Estimates, from a fitted model

For each compound: ML-estimated a-axis lattice constant [nm]; ML-estimated thermal conductivity λ [W/(m K)]
cubic SbIrN [No. 198] is 0.5613 20.5
tetragonal Ti2Te [No. 139] is 0.3729 4.47
tetragonal AgDyF4 [No. 88] is 0.5013 1.39
tetragonal SrGe2S2 [No. 139] is 0.661 1.86
rhombohedral NdGe7Ni3 [No. 167] is 0.742 14.1
LuMgGaAs2 [P-3m1] is 0.4129 2.82
hexagonal GeS0.57Bi0.43 [No. 194] is 0.4468 2.88
tetragonal YFe1.95Cu0.05Si2 [No. 139] is 0.3867 11.9
cubic Mg8.1Ni16Ge4.9 [No. 225] is 0.886 22.7
Yb2ZnTiO6 [P4mm] is 0.5572 3.26
rhombohedral RbAlS2 [No. 166] is 0.864 1.69
tetragonal ErIrGe [No. 109] is 0.743 7.0
tetragonal YbFe11W [No. 139] is 0.931 10.6
MgTi2N [P63/mmc] is 0.2989 29.2
GdMnGa [P6/mmm] is 0.5135 3.68
EuBi1.6Sb0.4IO4 [P4/mmm] is 0.4048 1.65